- Al6AsP5 (P31m), carbon substitutional on phosphorus (CP): an ML model of the study of a defect (r2SCAN+rVV10, against HSE06's band edges) (remark: further charges may be stable) ΔHf of the defect at EF = E_VBM + Eg/2 in its most favorable growth limit 1.0 eV
- Sr7Hf(BO3)6 (R-3), Sc on B's site, in the growth that favours it most: ML-r2SCAN with HSE06 band edges (remark: further charges may be stable) formation energy (EF = Eg/2) 1.4 eV